Estimated by a model fitted to DFT

Rb2PtCl6(111) covered by RbHoO2(0001) by ML-r2SCAN+rVV10 -> separation work 0.47 J/m^2